# Estimates from a network trained on simulations (not calculations)

| Crystal | Space group | Case | Method | Height of occupied surface states above the valence-band maximum (VBM) [eV] |
|---|---|---|---|---|
| CoF2 (10-11) surface | P-31m | - | ML-r2SCAN+U | 0.255 |
| BiGa2Se4 (110) surface | P4/nnc | - | ML-DFT (r2SCAN) | 0.150 |
| ScGaO3 | R3c | (11-20) surface | ML-DFT (r2SCAN) | 0.542 |
| Mg2Ca(PO4)2 (13-1) surface | P2_1/c | - | ML-r2SCAN+U | 0.64 |
| HfMg2ZrO6 | Pnma | (100) surface | ML-DFT (r2SCAN) | 0.466 |
| NaGe2WO6 (100) surface | C2/c | - | ML-r2SCAN+U | 0.236 |
| InO (010) surface | Imm2 | - | ML-DFT (r2SCAN) | 0.399 |
| Rb2NaTlO3 (010) surface | P2_1/c | - | ML-DFT (r2SCAN) | 0.404 |
| GeI2Br2 (111) surface | F-43m | - | ML-r2SCAN+rVV10 | 0.232 |
| Zn4P6N12Se (100) surface | I-43m | - | ML-DFT (r2SCAN) | 1.15 |
| LuCoO3 (10-10) surface | P6_3/mmc | - | ML-DFT (r2SCAN) | 0.316 |
| orthorhombic perovskite YbGaO3 (100) surface | - | - | ML-DFT (r2SCAN) | 0.206 |
| Fr2In2B2P4O16(OH)2 (001) surface | P-1 | - | ML-DFT (r2SCAN) | 0.69 |
| BaMg2Fe(PO4)3 (01-3) surface | P-1 | - | ML-r2SCAN+U | 0.68 |
| ordered K0.5Na0.5F (0001) surface | R-3m | - | ML-DFT (r2SCAN) | 0.205 |
| Ba3Ti2O7 | I4/mmm | (001) surface | ML-DFT (r2SCAN) | 0.136 |
| TlLaTe2 | P21/m | (10-4) surface | ML-r2SCAN+rVV10 | 0.123 |
| HgWO4 (001) surface | I4_1/a | - | ML-DFT (r2SCAN) | 0.144 |
| RaCuGe4O10 (001) surface | P4/ncc | - | ML-DFT (r2SCAN) | 0.115 |
| CsUVO6 (001) surface | P2_1/c | - | ML-DFT (r2SCAN) | 0.175 |
| BCl3 (10-17) surface | R-3 | - | ML-r2SCAN+U+rVV10 | 0.314 |
| RuO2 (001) surface | Pbcn | - | ML-DFT (r2SCAN) | 0.172 |
| As2F7 (011) surface | P2_1/m | - | ML-r2SCAN+rVV10 | 0.302 |
| K2WO4 (100) surface | C2/m | - | ML-DFT (r2SCAN) | 0.165 |
| CdMg3O4 | Pmn21 | (010) surface | ML-DFT (r2SCAN) | 0.361 |
| NaTeO2Cl (001) surface | P2_1/m | - | ML-DFT (r2SCAN) | 0.182 |
| LaF3 | P6/mmm | (10-10) surface | ML-DFT (r2SCAN) | 0.163 |
| CaLaTi2O6 (010) surface | P2 | - | ML-DFT (r2SCAN) | 0.162 |
| CaCrGe4O10 (100) surface | C2/c | - | ML-DFT (r2SCAN) | 0.215 |
| NaNd3SnS7 (10-10) surface | P6_3 | - | ML-DFT (r2SCAN) | 0.271 |
| Pb2Tm3Si2O8F5 (100) surface | Pba2 | - | ML-DFT (r2SCAN) | 0.409 |
| TlGaO3 (101) surface | Pnma | - | ML-r2SCAN+U | 0.269 |